Task: estimate the ML-r2SCAN+rVV10 result for the NbC(100)–ML ZrS2 interface.
Answer: unrelaxed separation energy per unit area 1.06 J/m^2

Q: What does ML-r2SCAN+rVV10 give for the Pt(111)–ML MoTe2 interface?
A: The unrelaxed separation energy per unit area is 1.41 J/m^2.

Q: What does ML-r2SCAN+rVV10 give for the CoSi2(110)–ML ZrS3 interface?
A: The unrelaxed separation energy per unit area is 1.18 J/m^2.

Task: estimate the ML-r2SCAN+rVV10 result for the TiSe2–ML SnS2 interface.
Answer: unrelaxed separation energy per unit area 0.24 J/m^2

Q: What does ML-r2SCAN+rVV10 give for the Ta(110)–ML GeS interface?
A: The unrelaxed separation energy per unit area is 5.05 J/m^2.

Q: What does ML-r2SCAN+rVV10 give for the CoSi2(110)–ML SnS2 interface?
A: The unrelaxed separation energy per unit area is 4.08 J/m^2.

Q: What does ML-r2SCAN+rVV10 give for the As(0001)–ML SnO interface?
A: The unrelaxed separation energy per unit area is 0.22 J/m^2.

Task: estimate the ML-r2SCAN+rVV10 result for monolayer WSi2N4 on As(0001).
Answer: unrelaxed separation energy per unit area 0.27 J/m^2